Machine-learning estimates, not calculations

With surrogate HSE06, we obtain for the C_Si-Na_Si pair in β-Si3N4 an energy released by the reaction C_Si(-2) + Na_Si(-3) → C_Si–Na_Si(-5) of -1.04 eV.

Calculations on N on O's site next to Si on O's site in monoclinic HfO2 with estimated HSE06 (remark: shallow levels aren't counted) yield a position of the -1/-3 level above the VBM of 4.07 eV.

With ML-HSE06, we obtain for substitutional K on the In site paired with the Na_i defect at nearest-neighbour distance in bixbyite In2O3 (remark: shallow levels aren't counted) a transition level above valence band (+1/0) of 0.64 eV.

Calculations on C on Se's site next to C on W's site in 2H-WSe2 with surrogate HSE06 yield a binding energy associated with C_Se(-1) + C_W(-1) → C_Se–C_W(-2) of 0.17 eV.